Neural-network predictions for materials that may not exist

According to ML-RPBE, the (010) orthorhombic SrMg2Pt surface (space group Cmcm) has an adsorption energy of OH calculated with the RPBE functional of -1.7 eV.
At the ML-DFT (r2SCAN) level, orthorhombic PrTmO3 (space group Pnma) (evaluated at temperature T = 300 K) shows an isotope-pure lattice thermal conductivity (LTC) of 2.4 W/(m K).